Machine-learning estimates, not calculations

SrAgP(10-10) [P63/mmc] covered by Nb5Se4(110) [I4/m] by estimated r²SCAN+rVV10 (remark: this method failed a lab check: work of separation) → work of separation W_sep 0.58 J/m2
CuZn(110) on a VB(111) (CrB structure) substrate by estimated r²SCAN+rVV10 (remark: this method has passed no lab check, and failed one on pairs that react) → work of separation W_sep 3.41 J/m2